Formula & Theory & Remark & Electron barrier [eV] \\
\hline
Pm-3m HoHg(111) on I41/amd Mg2NF(001) & ML-r2SCAN+rVV10 with HSE06 band edges & this method failed a lab check; 4f levels left out & 0.92 \\